Estimated by a model fitted to DFT

crystal	theory	remark	work per unit area to separate the interface into two free surfaces [J m-2]
Mg2Ge(110) (Fm-3m) on KAs(001) (P212121)	surrogate r2SCAN+rVV10	-	0.43
Tm(10-10) (P63/mmc) on BaWO4(101) (I41/a)	surrogate r2SCAN+rVV10	this method failed a lab check: work of separation	1.24